Estimates for ideal, clean interfaces

Q: What does ML-predicted r2SCAN+rVV10 give for Pnnm NiSb2(010) grown on Cmcm BaPd(010)?
A: The work of interfacial separation is 1.44 J/m2.

Task: estimate the ML-predicted r2SCAN+rVV10 result for P4_2/mnm MoO2(100) grown on Pm-3n Mo3Ge(110).
Answer: work of interfacial separation 3.03 J/m2

Q: What does ML-predicted r2SCAN+rVV10 give for F-43m GaSb(110) grown on P4_2/mnm MgH2(100)?
A: The work of interfacial separation is 0.64 J/m2.

Q: What does ML-predicted r2SCAN+rVV10 give for Tl(0001) bonded to HfN(110) (rock salt structure) (remark: this method has passed no lab check, and failed one on pairs that react)?
A: The work of separation (WoS) is 1.95 J/m2.

Task: estimate the ML-predicted r2SCAN+rVV10 result for P4mm BaTiO3(110) grown on P-42m AgIn5Se8(001).
Answer: work of interfacial separation 0.42 J/m2

Task: estimate the ML-predicted r2SCAN+rVV10 result for Pm-3m YbHg(110) grown on Pnnm RuSb2(010) (remark: this method failed a lab check: work of separation).
Answer: work of interfacial separation 1.73 J/m2

Q: What does ML-predicted r2SCAN+rVV10 give for RuAl(110) bonded to SrSnO3(001) (orthorhombic perovskite structure) (remark: this method failed a lab check: a work of adhesion's change between two substrates)?
A: The work of separation (WoS) is 2.36 J/m2.

Q: What does ML-predicted r2SCAN+rVV10 give for P63/mmc Re(10-11) on I-4 Zr3Te(100)?
A: The work of interfacial separation is 3.73 J/m2.

Task: estimate the ML-predicted r2SCAN+rVV10 result for P-3m1 Ta2C(0001) grown on Cmmm Ta5B6(010).
Answer: work of interfacial separation 6.53 J/m2

Task: estimate the ML-predicted r2SCAN+rVV10 result for Fm-3m NdSb(100) grown on Pm-3m TmAu(100).
Answer: work of interfacial separation 1.62 J/m2

Task: estimate the ML-predicted r2SCAN+rVV10 result for Im-3m Fe(110) grown on Fm-3m Ca(100).
Answer: work of interfacial separation 2.37 J/m2

Task: estimate the ML-predicted r2SCAN+rVV10 result for P63/mcm Y5Ge3(0001) on Fd-3m ScNi2(111).
Answer: work of interfacial separation 3.23 J/m2

Q: What does ML-predicted r2SCAN+rVV10 give for P63/mmc Ta4AlC3(0001) on Pa-3 CuS2(110)?
A: The work of interfacial separation is 4.34 J/m2.

Q: What does ML-predicted r2SCAN+rVV10 give for F-43m NbRuSb(110) grown on Imma Zn2SnO4(010) [spinel (110)]?
A: The work of interfacial separation is 2.87 J/m2.

Q: What does ML-predicted r2SCAN+rVV10 give for I4_1/a CaMoO4(001) grown on I-42d CaGeN2(001)?
A: The work of interfacial separation is 1.37 J/m2.

Q: What does ML-predicted r2SCAN+rVV10 give for P6_3mc CdSe(10-10) grown on Fm-3m GeTe(111)?
A: The work of interfacial separation is 0.66 J/m2.